Throughout this document, values are a machine-learned model's estimates of what the named functional would produce, not calculations or measurements. Some random noise has been added.

The ML-estimated HSE06 result for the complex binding energy for neutral defects (positive = bound) of the Na_{i}-Te_{S} associate in cubic zinc sulfide is about 0.6 eV.
This section concerns the B–N complex (B_Ca–N_i) in fluorite calcium difluoride, whose binding energy for neutral pair from neutral constituents (positive if bound) in ML-estimated HSE06 is about 6.4 eV.
The ML-estimated HSE06 value of the binding energy E_b (positive = bound) for neutral pair from neutral constituents for a complex of an interstitial Cr atom and an Ag-on-Al substitution (Cr_i–Ag_Al) in alpha-Al2O3 (R-3c) is 7.00 eV.
With ML-estimated HSE06, the pairing energy for neutral defects (energy cost of separating the pair) for a pair made of H on the O site and an interstitial Sc atom in rocksalt magnesia is 3.78 eV.
Our ML-estimated HSE06 estimate of the E$_{bind}$ for neutral pair from neutral constituents (isolated defects minus complex) for Zn incorporated on the Hf sublattice next to an Ag interstitial in HfSiO$_{4}$ (hafnium(IV) silicate) (I4$_{1}$/amd) is 6.9 eV.
Our ML-estimated HSE06 estimate of the binding energy (positive if they attract) (between neutral defects) for a substitutional Na impurity at the Hf site complexed with Co in an interstitial position in zircon-type HfSiO4 is about 8.6 eV.
